Estimated by a model fitted to DFT

Compound; Theory; Remark; Interfacial work of separation [J m-2]
Cmcm ZrSi2(021)/R3m GeTe(11-20); ML-r2SCAN+rVV10; this method failed a lab check: work of separation; 1
P63/mmc Hf(0001)/P4/nmm SnO(001); ML-r2SCAN+rVV10; this method failed a lab check: work of separation; 1.56
Pm-3m ThTe(100)/Pnma SrCaSi(001); ML-r2SCAN+rVV10; this method failed a lab check: work of separation; 1.47
Pm-3m TbZn(110)/P21/c Co2Al9(011); ML-r2SCAN+rVV10; -; 2.47
Fdd2 Ag2O3(110)/R-3m KLaS2(0001); ML-r2SCAN+rVV10; -; 0.84
P63/mmc La(0001)/F-43m CdTe(110); ML-r2SCAN+rVV10; this method failed a lab check: work of separation; 1.68
Cmcm HfSi2(010)/Pbcn W2C(101); ML-r2SCAN+rVV10; -; 4.89
P63/mmc Nb2AlC(0001)/Im-3m Mo(100); ML-r2SCAN+rVV10; -; 4.94